ZrTa2AlB8 [P6/mmm]
functional: ML-r²SCAN
resistivity times mean free path along worst axis: 15.7 ×10⁻¹⁶ Ω m²

ScMn3Si [P21/m]
functional: ML-r²SCAN
resistivity times mean free path along worst axis: 53 ×10⁻¹⁶ Ω m²

Ta₅Ga₂C₃ [No. 166]
functional: ML-r²SCAN
resistivity times mean free path along worst axis: 70 ×10⁻¹⁶ Ω m²

GdNi₂Sn₂ [No. 129]
functional: ML-r²SCAN
resistivity times mean free path along worst axis: 19.3 ×10⁻¹⁶ Ω m²

Pd₂AgV₃ [No. 123]
functional: ML-r²SCAN
resistivity times mean free path along worst axis: 19.5 ×10⁻¹⁶ Ω m²

Hf₂InGa [No. 123]
functional: ML-r²SCAN
resistivity times mean free path along worst axis: 17.8 ×10⁻¹⁶ Ω m²

La₆Cu₅Zn [No. 65]
functional: ML-r²SCAN
resistivity times mean free path along worst axis: 14.7 ×10⁻¹⁶ Ω m²

Hf₃Sc₃AuSb₂ [No. 189]
functional: ML-r²SCAN
resistivity times mean free path along worst axis: 67 ×10⁻¹⁶ Ω m²

Pt₄MgAlAs [No. 123]
functional: ML-r²SCAN
resistivity times mean free path along worst axis: 17.8 ×10⁻¹⁶ Ω m²

Ba4MgCo [P4/mmm]
functional: ML-r²SCAN
resistivity times mean free path along worst axis: 89 ×10⁻¹⁶ Ω m²

Ti₅RuAg₂ [No. 6]
functional: ML-r²SCAN
resistivity times mean free path along worst axis: 34.6 ×10⁻¹⁶ Ω m²

Zr₃Ga₃CoNi₃Ir₂ [No. 123]
functional: ML-r²SCAN
resistivity times mean free path along worst axis: 35.7 ×10⁻¹⁶ Ω m²